Machine-learning estimates, not calculations

Task: estimate the ML-HSE06 result for the 1NN complex of Si on the Al sublattice with the Se_O substitutional defect in α-Al2O3 (remark: shallow levels aren't counted).
Answer: ε(+3/+2) referenced to the valence band edge 0.88 eV

Task: estimate the ML-estimated HSE06 result for the Ca_Ti-I_O complex in rutile (TiO2) (remark: shallow levels aren't counted).
Answer: position of the +4/+3 level above the VBM 0.39 eV

Q: What does ML-estimated HSE06 give for the H_i defect with the Nb-on-Be substitution as its nearest neighbour in wurtzite BeO (remark: shallow levels aren't counted)?
A: The transition level above valence band (+3/+2) is 2.41 eV.

Task: estimate the ML-HSE06 result for the Al_Ca-Al_Ca complex in fluorite CaF2 (remark: shallow levels aren't counted).
Answer: thermodynamic charge transition level (+2/0) from the valence band 7.69 eV

Q: What does ML-estimated HSE06 give for a nearest-neighbor pair of N replacing an O atom and an Al_Zn substitution in wurtzite ZnO (remark: shallow levels aren't counted)?
A: The position of the +1/0 level above the VBM is 0.57 eV.

Task: estimate the ML-HSE06 result for Nb on the Si sublattice as a nearest neighbour of a single P atom replacing Hf in zircon-type HfSiO4 (remark: shallow levels aren't counted).
Answer: ε(-1/-2) above the valence band maximum 5.41 eV

Q: What does surrogate HSE06 give for an extra, interstitial Cl atom beside Zn at a Mo site in 2H-MoS2 in P63/mmc (remark: shallow levels aren't counted)?
A: The transition level for 0/-1 relative to the VBM is 0.3 eV.

Task: estimate the surrogate HSE06 result for a H_i interstitial beside phosphorus in place of one silicon atom in alpha-quartz SiO2 in P3221 (remark: shallow levels aren't counted).
Answer: thermodynamic +2/0 level above the valence band 3.31 eV